Formula & Space group & Theory & Remark & Bandgap (r2SCAN, SOC included) [eV] \\
\hline
Al1 Ga1 Ru1 & Fdd2 & ML-r2SCAN + spin-orbit coupling & - & 0.43 \\
CsYSe2 & R-3m & ML-r2SCAN + spin-orbit coupling & - & 2.07 \\
Au1 In5 Se8 & C2 & ML-r2SCAN + spin-orbit coupling & - & 0.25 \\
F6 Hf1 Hg3 O2 & R-3m & ML-r2SCAN + spin-orbit coupling & - & 1.29 \\
Cd11 Ge2 Te11 & Pmm2 & ML-r2SCAN + spin-orbit coupling & - & 0.58 \\
Rb3GeTe3 & C2/c & ML-r2SCAN + spin-orbit coupling & - & 1.45 \\
As2 Se6 Si1 Tl2 & P-3 & ML-r2SCAN + spin-orbit coupling & - & 1.17 \\
ordered Cs$_{0.25}$K$_{0.25}$Li$_{0.5}$Br & P4/mcc & ML-r2SCAN + spin-orbit coupling & - & 5.05 \\
C2 Cl10 Cs4 O1 & Pbca & ML-r2SCAN + spin-orbit coupling & - & 4.16 \\
Ca2 Cd1 Sn3 Te6 & P1 & ML-r2SCAN + spin-orbit coupling & - & 0.64 \\
Bi2SnS4 & R-3m & ML-r2SCAN + spin-orbit coupling & - & 0.27 \\
B5 Br1 Mg8 N10 & Imma & ML-r2SCAN + spin-orbit coupling & - & 3.14 \\
F6 Hf1 Sn1 & C2/m & ML-r2SCAN + spin-orbit coupling & - & 4.65 \\
Mo1 S2 Se4 W2 & P2$_{1}$/m & ML-r2SCAN + spin-orbit coupling & - & 0.69 \\
TbH$_{21}$C$_{25}$N$_{4}$O$_{15}$ & P-1 & ML-r2SCAN + spin-orbit coupling & 4f levels left out & 2.63 \\
C$_{8}$H$_{16}$Cl$_{4}$S$_{4}$Sr & Cmcm & ML-r2SCAN + spin-orbit coupling & - & 3.36 \\
C$_{16}$H$_{12}$N$_{2}$O$_{4}$PbTi & P-1 & ML-r2SCAN + spin-orbit coupling & - & 2.39 \\
Li4 O6 Rb4 Se4 Zr3 & P2$_{1}$/m & ML-r2SCAN + spin-orbit coupling & - & 2.53 \\
Hf6SnO2F22 & P63mc & ML-r2SCAN + spin-orbit coupling & - & 5.39 \\
B8 Ge2 H2 O19 Rb4 & C2/c & ML-r2SCAN + spin-orbit coupling & - & 5.10 \\
Au1 O1 S1 Y1 & Cmme & ML-r2SCAN + spin-orbit coupling & - & 1.04 \\
Li4 O6 Sb1 Sc1 & C2 & ML-r2SCAN + spin-orbit coupling & - & 4.54 \\
Ge1 Mo1 O7 Sr3 & C2/m & ML-r2SCAN + spin-orbit coupling & - & 0.55 \\
Cs1 O8 S2 Sb1 & P1 & ML-r2SCAN + spin-orbit coupling & - & 4.45 \\
Ba1 Ge2 O7 Zn2 & I-42d & ML-r2SCAN + spin-orbit coupling & - & 3.40 \\
alpha-SrGe(PO$_{4}$)$_{2}$ & - & ML-r2SCAN + spin-orbit coupling & - & 5.34 \\
Fr6 H17 Na3 Zn4 & P-3m1 & ML-r2SCAN + spin-orbit coupling & - & 3.64 \\
LaTeO4F & C2/m & ML-r2SCAN + spin-orbit coupling & - & 3.76 \\
Co1 Fe1 O3 Sr1 & Cmcm & ML-r2SCAN + spin-orbit coupling & - & 0.67 \\
Ag1 Bi1 Mo2 O8 & I-4m2 & ML-r2SCAN + spin-orbit coupling & - & 2.06 \\
C$_{8}$H$_{7}$N$_{9}$O$_{8}$ & P-1 & ML-r2SCAN + spin-orbit coupling & - & 2.02 \\
C$_{16}$H$_{9}$ClO$_{4}$ & C2 & ML-r2SCAN + spin-orbit coupling & - & 2.60 \\